Estimated by a model fitted to DFT

* α-Al2O3 in R-3c, strontium incorporated on the aluminum sublattice complexed with interstitial sodium (Sr_Al–Na_i): ML-HSE06 (remark: shallow levels aren't counted) ε(+/0) − E_v 0.89 eV
* Si-I, interstitial cobalt complexed with interstitial nitrogen (Co_i–N_i): ML-HSE06 (remark: shallow levels aren't counted) ε(+/0) − E_v 0.19 eV
* C-type Y2O3, iron incorporated on the yttrium sublattice complexed with hafnium incorporated on the yttrium sublattice (Fe_Y–Hf_Y): ML-predicted HSE06 (remark: shallow levels aren't counted) ε(0/-) − E_v 5.06 eV
* 2H-AlN, barium incorporated on the aluminum sublattice complexed with beryllium incorporated on the aluminum sublattice (Ba_Al–Be_Al): ML-estimated HSE06 (remark: shallow levels aren't counted) ε(+/0) − E_v 0.9 eV